These calculated values have been blurred a little, so none is exact.

The approximate DFT-HSE06 binding energy (positive if they attract) (between neutral defects) for the In–Cu complex ($\mathrm{In_{Si}}$–$\mathrm{Cu_{i}}$) in c-elemental silicon is 1.29 eV.
This section concerns the Al–Mg complex (AlGa–MgGa) in wurtzite gallium(III) nitride (P6$_3$mc), whose binding energy (positive if they attract) (between neutral defects) in approximate DFT-HSE06 is -0.24 eV.
Based on approximate DFT-r2SCAN, the activation energy of diffusion for W-vacancy-assisted migration of W-site Pt in bcc wolfram (Im$\bar{3}$m) is estimated at about 5.1 eV.
The approximate DFT-r2SCAN result for the migration barrier (along [0 0 1]) of Zr-vacancy-assisted migration of Zr-site Al in monoclinic zirconium oxide (P2$_1$/c, 5- charge state) (remark: The guest and the vacancy have formal charges of one sign, so they may repel, and be kept together only by the definition) is 2.20 eV.
Approximate DFT-r2SCAN partition energy (inside Si less inside Si0.75Ge0.25) for C in place of Ge or Si at the interface of Si on Si0.75Ge0.25(001) (1.66×10¹⁴ per cm²) (remark: the alloy is an ordered stand-in): 0.02 eV.
The short answer is that the approximate DFT-HSE06 valence band offset (GaAs less Ge) for the GaAs/Ge(001) heterointerface is -0.75 eV.
For the AgInTe$_2$(110)/SnTe(110) interface, approximate r²SCAN+rVV10 with HSE06 band edges gives the valence offset (film less substrate) as about -0.6 eV.
Applied to the O–vacancy complex (OF–VCa) in alpha-calcium difluoride (remark: the host may rearrange around O_F–v_Ca(-1); O_F–v_Ca can rearrange into a lower defect; the host may rearrange around v_Ca(0)), approximate DFT-HSE06 gives the binding energy (positive if they attract) (between neutral defects) as about 0.78 eV.
For the Ge/Si(001) heterojunction with O incorporated interstitially at the interface (sheet concentration of 1.69×10¹⁴ atoms/cm²) (remark: a nearly equal site gives another shift), approximate DFT-r2SCAN gives the partition energy (inside Ge less inside Si) as 1.51 eV.
If approximate r²SCAN (VASP, relaxed) is used for P for Si in plane 2 (site 2, with 3 Ge and 1 Si as neighbours) at a contact of amorphous Ti0.50(Si,Ge)0.50 on Si0.5Ge0.5, sample 11, the resulting segregation energy from the bulk is -0.82 eV.
Q: What is the approximate DFT-r2SCAN transition level above valence band (+2/+1) for the As–Mg complex (AsSi–MgSi) in low quartz (silicon dioxide) (remark: the host may rearrange around As_Si–Mg_Si(+2); the host may rearrange around As_Si–Mg_Si(+1))? A: about -0.98 eV.
